| Crystal | Theory | Remark | Work of separation per unit area [J/m2] |
|---|---|---|---|
| Pmc2_1 AlGaN2 (010) [wurtzite (10-10)] deposited on Fm-3m NaF (100) | ML-r2SCAN+rVV10 | this method failed a lab check | 0.7 |